These calculated values have been blurred a little, so none is exact.

For an Al–Zn defect pair (Al_{Ga}–Zn_{Ga}) in GaInO4Zn (P2/m, ordered alloy structure), approximate HSE06 gives the binding energy (positive if they attract) (between neutral defects) as about 0.8 eV.
Our approximate PBE0 estimate of the transition level above valence band (+1/0) for In on Ga's site next to interstitial O in beta-Ga2O3 (C2/m) is 1.33 eV.
The approximate r²SCAN with hybrid band edges number for the hole barrier of the Hf0.8Si0.2O2/GaN interface (remark: a learned potential made the glass) is 1.18 eV.
Using approximate r2SCAN, we find that the migration barrier (within the (0 0 1) plane) for Zn interstitial migration in hexagonal BN (neutral) is 0.05 eV.
The approximate r²SCAN+rVV10 with HSE06 band edges value of the valence offset (film less substrate) for Pnma SrCaSi(100) on Fmmm Rb2P3(001) is 0.9 eV.
Result for an O–O defect pair (O_{i}–O_{i}) in cubic O3Y2 (remark: O_i–O_i(-4) is lower with its parts further apart), approximate HSE06 level, binding energy (positive if they attract) (Fermi level at the conduction band's bottom): about -1.43 eV.
System: Al on Hf's site next to interstitial Cu in monoclinic HfO2 (P21/c); functional: approximate HSE06; transition level above valence band (0/-2): 5.19 eV.
System: vanadium interstitial migration in polar orthorhombic HfO2 (+5 charge state); functional: approximate HSE06; migration barrier (along [0 0 1]): about 1.91 eV.
Going by approximate HSE06, the shift of the band offsets (GaAs less Ge) for Se in place of Ge at the interface of GaAs on Ge(110) (1.46×10¹⁴ per cm²) should be about 0.42 eV.
If approximate r²SCAN with HSE06 band edges is used for a film of Ti4P3 on GaSb(110) (remark: this method failed its lab check), the resulting electron barrier is 0.59 eV.
Approximate r2SCAN | substitutional Sb on Ge or Si sites at the Si0.75Ge0.25/Si(001) interface (incorporated dose: 1.69x10^14 at/cm2) (remark: the alloy is an ordered stand-in) | segregation energy (from the interior of Si0.75Ge0.25) | about 0.1 eV
This section concerns a F–P defect pair (F_{S}–P_{S}) in 2H-MoS2 (P63/mmc), whose lowest energy found relative to the nearest pair (charge 0, 4.44 Å apart) in approximate r2SCAN is 0.13 eV.
For reference, the approximate dielectric-dependent hybrid + SOC electron barrier from the first layer into the second for the Sr0.5Pb0.5HfO3/PbHf0.75Ti0.25O3 heterojunction, pseudomorphic on PbHf0.75Ti0.25O3(001) (remark: this method failed a lab check: barrier for electrons) is about -0.97 eV.
